Estimated by a model fitted to DFT

Crystal & Theory & Remark & Work of separation [J/m²] \\
\hline
PdSi(101) on Ag2BaSnS4(100) & surrogate r²SCAN+rVV10 & this method failed a lab check: work of separation & 1.16 \\
YB12(111) on VRh3(100) & surrogate r²SCAN+rVV10 & - & 6 \\
Fm-3m VN(100) on I41md NbAs(101) & surrogate r²SCAN+rVV10 & - & 1.51 \\
Mo3Ge(111) on YGa2(11-20) & surrogate r²SCAN+rVV10 & - & 3.59 \\
Cd(10-11) on NbP(101) & surrogate r²SCAN+rVV10 & - & 1.88 \\
Hf3Si2(100) on Ta(110) & surrogate r²SCAN+rVV10 & - & 3.82 \\
hexagonal La(0001) on Tc(0001) & surrogate r²SCAN+rVV10 & - & 3.32 \\
TmAu(110) on Cu2GeTe3(101) & surrogate r²SCAN+rVV10 & - & 1.76 \\